formula & space group & theory & result \\
\hline
(10-10) Rb3Ga2Br9 surface & P63/mmc, #194 & ML-r2SCAN+rVV10 & predicted surface electronic gap 2.96 eV \\
PaRu2Si2Sc & P4/mmm, #123 & ML-r2SCAN+rVV10 & net magnetic moment μ 0.000 μ_B/atom \\